Properties predicted by machine learning for materials that may not exist

Within ML-r2SCAN meta-GGA, Sn2Zn9Ni12Ge (P-3m1, No. 164) is found to have a shear modulus of 41 GPa.